crystal	symmetry	method	remark	result
amorphous Zr₀.₄Hf₀.₃₃B₀.₂Nb₀.₀₇O₁.₉₄	-	ML-r2SCAN with HSE06's shift	a learned potential made the glass; this method failed a lab check	estimated Tauc optical gap 4.69 eV
La₆CAs₂	P2₁/c, No. 14	ML-DFT-r2SCAN	-	intrinsic resistivity at 300 K 294 μΩ cm